Surrogate-model predictions

L12 HfIr3(100) on top of fcc Cu(111); surrogate r²SCAN+rVV10; work of separation: 4.19 J/m²
orthorhombic Ru2Si(010) on top of cubic LaRh2(100); surrogate r²SCAN+rVV10; work of separation: 3.55 J/m²
I4/mmm BaO2(110) on F-43m AlSb(111)B; surrogate r²SCAN+rVV10; work of separation: 1.29 J/m²
cubic Co2MnSi(110) on top of perovskite NdScO3(100); surrogate r²SCAN+rVV10 (remark: this method failed a lab check: work of separation); work of separation: 1.74 J/m²
fcc Ni(110) on top of γ′-Cu3Al(001); surrogate r²SCAN+rVV10; work of separation: 3.96 J/m²
orthorhombic Cu3Sn(021) on top of rhombohedral KPrS2(0001); surrogate r²SCAN+rVV10 (remark: this method failed a lab check: work of separation); work of separation: 0.4 J/m²
cubic CoSi(110) on top of cubic DyH2(110); surrogate r²SCAN+rVV10; work of separation: 1.97 J/m²
hexagonal Tb(10-11) on top of monoclinic Ga2O3(100); surrogate r²SCAN+rVV10 (remark: this method failed a lab check: work of separation); work of separation: 2.32 J/m²
orthorhombic ZrGe2(021) on top of cubic LiZn(111); surrogate r²SCAN+rVV10; work of separation: 1.52 J/m²
tetragonal PdHg(110) on top of cubic YB6(111); surrogate r²SCAN+rVV10; work of separation: 1.62 J/m²
fcc Al(100) on top of orthorhombic BeSiN2(100); surrogate r²SCAN+rVV10 (remark: this method failed a lab check: work of separation); work of separation: 2.08 J/m²
hexagonal Ta2AlC(0001) on top of hexagonal YCu5(10-10); surrogate r²SCAN+rVV10; work of separation: 3.85 J/m²
cubic HfRu(111) on top of cubic GaAs(111)A; surrogate r²SCAN+rVV10 (remark: this method failed a lab check: work of separation); work of separation: 3.34 J/m²
cubic KZnF3(110) on top of tetragonal TmOI(001); surrogate r²SCAN+rVV10; work of separation: 0.24 J/m²
fcc Pt(110) on top of C15 ZrW2(110); surrogate r²SCAN+rVV10; work of separation: 7.05 J/m²
Cmcm TiSi2(010) on P4/nmm CuMnAs(001); surrogate r²SCAN+rVV10; work of separation: 3.15 J/m²